Surrogate-model predictions

Q: What does estimated HSE06 give for a vacancy left by a missing O atom adjacent to an empty Mg lattice site in rock-salt MgO?
A: The binding energy (attraction positive) for v_Mg(-2) + v_O(0) → v_Mg–v_O(-2) is 0.02 eV.

Task: estimate the ML-estimated HSE06 result for Li on Ga's site next to Y on Ga's site in wurtzite GaN (space group P63mc).
Answer: fixed-charge binding energy for Li_Ga(0) + Y_Ga(0) → Li_Ga–Y_Ga(0) 0.35 eV

Task: estimate the estimated HSE06 result for a C atom occupying an O site beside B on the Hf site in Hf0.5Zr0.5O2 in hafnia's polar orthorhombic form, with Hf and Zr in alternate (001) planes.
Answer: energy lowering upon pairing, B_Hf(-1) + C_O(-2) → B_Hf–C_O(-3) 0.6 eV

Q: What does ML-estimated HSE06 give for a nearest-neighbor pair of a V_O vacancy and Sn at an Al site in α-Al2O3?
A: The binding energy (positive if they attract) (Sn_Al(-1) + v_O(-2) → Sn_Al–v_O(-3)) is 2.55 eV.

Q: What does ML-HSE06 give for an extra C atom between lattice sites adjacent to the K_i defect in bulk 2H-MoS2?
A: The binding energy (positive if they attract) (C_i(-1) + K_i(+1) → C_i–K_i(0)) is 0.83 eV.

Q: What does ML-predicted HSE06 give for Ca substituting for Hf next to C at a site normally held by Hf in monoclinic HfO2?
A: The binding energy (positive if they attract) (C_Hf(0) + Ca_Hf(0) → C_Hf–Ca_Hf(0)) is 1.67 eV.

Task: estimate the ML-estimated HSE06 result for a complex of a Hf_In substitution and a K_i interstitial in InGaZnO4 (space group P2/m) (an ordered alloy).
Answer: Fermi-level-dependent binding energy at the valence band's top -0.21 eV

Q: What does ML-HSE06 give for S substituting for O beside Li substituting for Y in bixbyite Y2O3?
A: The complex binding energy, Li_Y(-2) + S_O(+2) → Li_Y–S_O(0) is 2.78 eV.

Q: What does ML-estimated HSE06 give for one Pt atom in place of a host C atom paired with the S_C substitutional defect at nearest-neighbour distance in diamond (C)?
A: The binding energy of the -2 complex is 3.39 eV.

Q: What does estimated HSE give for K on Si's site next to vanadium (V, which isn't a vacancy) on Si's site in 4H-SiC (space group P63mc)?
A: The complex binding energy (positive if bound) for K_{Si}^{+1} + vanadium_{Si}^{+1} → (K_{Si}-vanadium_{Si})^{+2} is 0.42 eV.

Q: What does ML-HSE06 give for a single Cr interstitial next to one Sb atom in place of a host Si atom in silicon?
A: The binding energy with pair and constituents neutral is 0.08 eV.

Q: What does estimated HSE06 give for Y in place of one Ga atom beside Br on the As site in zinc-blende GaAs (space group F-43m)?
A: The stabilization energy of the pair in Br_As(+2) + Y_Ga(0) → Br_As–Y_Ga(+2) is 0.3 eV.

Task: estimate the ML-estimated HSE06 result for a complex of one Ag atom in place of a host Ge atom and the Mg-on-Ge substitution at nearest-neighbour separation in quartz-type GeO2.
Answer: binding energy (attraction positive) for Ag_Ge(-2) + Mg_Ge(-2) → Ag_Ge–Mg_Ge(-4) -1.52 eV

Task: estimate the ML-predicted HSE06 result for the P_Si substitutional defect directly beside a single Cd atom replacing Si in alpha-quartz SiO2.
Answer: complex binding energy for total charge -3 -0.29 eV

Task: estimate the ML-estimated HSE06 result for N on O's site next to Sn on Ga's site in monoclinic Ga2O3.
Answer: binding energy (positive if they attract) (Fermi level at the host's own trapped hole's level) -2.04 eV

Q: What does surrogate HSE06 give for C on O's site next to Se on O's site in monoclinic ZrO2?
A: The binding energy (attraction positive) for C_O(+6) + Se_O(+2) → C_O–Se_O(+8) is -0.83 eV.

Q: What does ML-HSE06 give for the nearest-neighbour configuration of Mn at an interstitial site and interstitial Mn in β-Si3N4 (space group P63/m)?
A: The complex binding energy, Mn_i(0) + Mn_i(+1) → Mn_i–Mn_i(+1) is 1.24 eV.

Q: What does ML-predicted HSE06 give for substitutional Hf on the Sn sublattice next to Nb at a Sn site in rutile SnO2?
A: The stabilization energy of the pair in Hf_Sn(0) + Nb_Sn(+1) → Hf_Sn–Nb_Sn(+1) is 0.16 eV.

Q: What does ML-estimated HSE06 give for substitutional As on the La site and substitutional F on the O site side by side in hexagonal La2O3?
A: The binding energy (Fermi level at mid-gap) is 0.33 eV.

Q: What does estimated HSE06 give for the nearest-neighbour configuration of a single Si vacancy and Bi occupying one Si site in zinc-blende SiGe (an ordered alloy)?
A: The binding energy of the pair in charge state 0 is 0.7 eV.

Q: What does ML-predicted HSE06 give for In in place of one Zn atom paired with a Ni_i interstitial in wurtzite ZnO?
A: The charge-neutral pair binding energy is 0.03 eV.

Q: What does ML-estimated HSE06 give for an extra Li atom between lattice sites and the O-on-Zr substitution side by side in ZrSiO4 (space group I41/amd)?
A: The binding energy (positive if they attract) (O_Zr(-4) + Li_i(0) → O_Zr–Li_i(-4)) is 3.14 eV.

Task: estimate the surrogate HSE06 result for C at an interstitial site paired with Ag at a site normally held by Al at nearest-neighbour distance in zinc-blende AlAs.
Answer: binding energy with the Fermi level at mid-gap 0.88 eV

Q: What does estimated HSE06 give for a complex of gallium replacing an aluminum atom and sodium in place of one aluminum atom in wurtzite AlN?
A: The charge-neutral pair binding energy is 0.07 eV.

Task: estimate the estimated HSE06 result for Be on In's site next to C on O's site in c-In2O3.
Answer: complex binding energy for total charge +3 3.05 eV

Task: estimate the estimated HSE06 result for the B_W-Mg_W pair in bulk 2H-WS2.
Answer: binding energy, neutral complex from neutral partners 1.17 eV

Q: What does estimated HSE06 give for a complex of Be replacing a Si atom and a P atom occupying a Si site in HfSiO4 (space group I41/amd)?
A: The binding energy in the neutral charge state is 5.68 eV.

Task: estimate the surrogate HSE06 result for Al on B's site next to Cd on B's site in c-BN.
Answer: pair binding energy at total charge +1 0.17 eV

Q: What does ML-estimated HSE06 give for the Ag_Ga-In_i pair in In0.5Ga0.5As, with In and Ga in alternate (001) planes (the real alloy is mostly random)?
A: The association energy for Ag_Ga(-1) + In_i(+2) → Ag_Ga–In_i(+1) is 1.99 eV.